Neural-network predictions

| Compound | Space group | Method | Absorption of a small sphere in water (400 to 700 nm) [μm²/μm³] |
|---|---|---|---|
| LaMg6Zr | P-6m2 | ML-r2SCAN meta-GGA | 18.7 |
| In2TaCu | Cmcm | ML-r2SCAN meta-GGA | 10.8 |
| Hf3WRu2 | P4/mmm | ML-r2SCAN meta-GGA | 12.7 |
| BaNi2V3 | P6/mmm | ML-r2SCAN meta-GGA | 13.5 |
| MnU2Ga | P6_3/mmc | ML-r2SCAN meta-GGA | 10.2 |
| Mg4Al2Co2Cu3 | P4/mmm | ML-r2SCAN meta-GGA | 16.1 |
| Ca4Nb4Ga6Fe4Si9 | Cm | ML-r2SCAN meta-GGA | 11.3 |
| SrNiGa11 | C2/m | ML-r2SCAN meta-GGA | 7.02 |
| PtPdS | Pnma | ML-r2SCAN meta-GGA | 16.3 |
| Y2Ce | I4/mmm | ML-r2SCAN meta-GGA | 18.3 |
| Mn2InBi5 | I4/mmm | ML-r2SCAN+rVV10 | 12.0 |
| NbHf2Pt2 | I4/mmm | ML-r2SCAN meta-GGA | 15.3 |
| Y6Ge2Te3Se | C2/m | ML-r2SCAN+rVV10 | 14.1 |
| Mn6WIr | Pm-3 | ML-r2SCAN meta-GGA | 10.2 |
| Rh3Tl2Se2 | R-3m | ML-r2SCAN meta-GGA | 16.8 |
| Y3RhZn8 | R3m | ML-r2SCAN meta-GGA | 15.7 |